{"formula": "RbCl2F", "sg": "R3m, No. 160", "xc": "ML-DFT-HSE06", "estimated VBM–CBM gap [eV]": 4.18}
{"formula": "Pbam PbZrO3(001) on Fm-3m Mg2Sn(111)", "xc": "ML-r²SCAN+rVV10 with HSE06 band edges", "band offset VBM(film) − VBM(substrate) [eV]": -3.64}
{"formula": "Ti2V2O7", "sg": "P1, No. 1", "xc": "ML-r²SCAN+U+rVV10", "modulus of rigidity [GPa]": 61}
{"formula": "europium disilicide in contact with β-Ga2O3(001)", "xc": "ML-r²SCAN with HSE06 band edges", "remark": "this method failed a lab check", "n-SBH [eV]": -0.06}
{"formula": "IrPSe4", "sg": "C2/m, No. 12", "xc": "ML-r²SCAN and r²SCAN+rVV10", "high-frequency dielectric constant": 13.1}
{"formula": "bilayer NaTaI6", "xc": "ML-r²SCAN+rVV10", "remark": "this method failed a lab check", "interlayer separation energy [J m-2]": 0.224}
{"formula": "Ca4LaY3Pt4", "sg": "Pnma", "case": "(210) surface", "xc": "ML-DFT-r2SCAN", "surface energy per unit area [J m-2]": 0.83}
{"formula": "Ag6In2Si", "sg": "P-62m, No. 189", "xc": "ML-DFT-r2SCAN", "modulus of rigidity [GPa]": 24.5}
{"formula": "Sr2As2O7", "sg": "Cmcm, No. 63", "case": "Sr_As–As_Sr double antisite, charge: 0", "xc": "ML-DFT-r2SCAN", "formation energy of a close antisite pair [eV]": 5.05}
{"formula": "SrGd2Si3O10", "sg": "P-1, No. 2", "case": "O interstitial", "xc": "ML-r²SCAN with HSE06 band edges", "remark": "further charges may be stable", "trap level Et − Ev (-/0) [eV]": 2.69}
{"formula": "Cs2CO3", "sg": "P2_1/c, No. 14", "xc": "ML-DFT-r2SCAN", "heat of formation [eV atom⁻¹]": -1.85}
{"formula": "Ba3Sc2O5Se", "sg": "P4/mmm, No. 123", "xc": "ML-DFT-r2SCAN", "static dielectric constant κ": 23.6}
{"formula": "Na3In3Si4Ge2O18", "sg": "Pm, No. 6", "case": "evaluated at temperature T = 300 K", "xc": "ML-DFT-r2SCAN", "isotopically pure lattice thermal conductivity [W m-1 K-1]": 2.66}
{"formula": "Ti3SnO8", "sg": "P2, No. 3", "case": "H in an interstitial position", "xc": "an ML model of the study of a defect (r²SCAN, against HSE06's band edges, with one trapped carrier's self-interaction removed)", "remark": "further charges may be stable", "defect formation enthalpy at mid-gap EF under the growth conditions most favourable to the defect [eV]": -0.56}
{"formula": "Mg12Cd2Zn4Ni3O21", "sg": "P-3m1, No. 164", "xc": "ML-r²SCAN+U", "bulk elastic modulus [GPa]": 174}
{"formula": "orthorhombic Gd3NbO7(010) on cubic lithium bromide (100)", "xc": "ML-r²SCAN+rVV10 with HSE06 band edges", "remark": "4f levels left out", "band offset VBM(film) − VBM(substrate) [eV]": 0.58}